compound	symmetry	system	functional	result
InMnNb6	#200	-	ML-r²SCAN	Poisson ratio 0.279
GeS2	I-42d	at 300 K	ML-r2SCAN+rVV10	four phonon percent of heat carrying phonons scattering 12.7
Co2Ir5Sb2	P4/mmm	-	ML-r²SCAN	permittivity at 633 nm (ε2) 32.6
Al2Cu2GeS7Zr2	#63	-	ML-r²SCAN	electron density of states mass 1.31 m_e
NiAl2Co2	I4/mmm	-	ML-r²SCAN	states at Fermi level 0.391 per eV per atom
CsAcTiS4	P21/m	-	ML-r2SCAN+rVV10	formation energy with spin-orbit coupling -1.98 eV/atom
Na2SnCl6	P4122	-	ML-r2SCAN+rVV10	electron mass (in the ab plane) 1.11 m_e
CrCuSe4	#9	-	ML-r2SCAN+U	size of the spin polarisation at Fermi level 0.7 %
Hf4Fe3Rh	Pmmm	-	ML-r²SCAN	magnetisation 0.109 T
InIr2Nb2Sb	#46	-	ML-r²SCAN	hole mass (along c) 0.86 m_e
In4NbRh2V	#123	-	ML-r²SCAN	unscreened plasma energy of free electrons 2.67 eV
Na2SrMnO4	P2/m	-	ML-r2SCAN+U shifted to the HSE06 gap	onset of direct absorption at 10 per μm 3.63 eV